# Approximate values from a learned model for known or invented materials

- LaAgZnAs2 (P3m1), (10-10) surface: ML-RPBE ΔE_H (RPBE) 0.39 eV